Estimated by a model fitted to DFT

ML-r2SCAN+rVV10 gives an orthorhombic zirconium monosilicide (001)/B27-TiB (101) junction an ideal work of separation of 3.22 J m⁻².

ML-r2SCAN+rVV10 predicts that the nickel (001)–titanium disilicide (111) (C54 structure) interface (remark: this method has passed no lab check, and failed one on pairs that react) has an ideal work of separation of 4.73 J m⁻².